# Approximate values from a learned model for real and hypothetical materials

ML-DFT-r2SCAN gives the (001) facet of Ni6Pd8In (Fmmm) a WF of 4.62 eV.